Mo2ZnGe (No. 63) by ML-r2SCAN → energy advantage of parallel spin alignment over the best alternative arrangement -3 meV per magnetic atom
Mn14Fe14O39 (P1) by ML-r²SCAN+U → energy advantage of parallel spin alignment over the best alternative arrangement -131 meV per magnetic atom
CaFe2O3 (Pma2) by ML-r²SCAN+U → energy advantage of parallel spin alignment over the best alternative arrangement -66 meV per magnetic atom
Fe13Mn2Si4 (No. 63) by ML-r2SCAN → energy advantage of parallel spin alignment over the best alternative arrangement 8 meV per magnetic atom
Sb15MoAs8S12 (No. 156) by ML-r²SCAN+rVV10 → energy advantage of parallel spin alignment over the best alternative arrangement -1 meV per magnetic atom
Fe9Ni6Te2 (No. 99) by ML-r2SCAN → energy advantage of parallel spin alignment over the best alternative arrangement -2 meV per magnetic atom
B5Ru3Sn2 (No. 63) by ML-r2SCAN → energy advantage of parallel spin alignment over the best alternative arrangement -2 meV per magnetic atom
PdMn3Ag2 (No. 191) by ML-r2SCAN → energy advantage of parallel spin alignment over the best alternative arrangement -100 meV per magnetic atom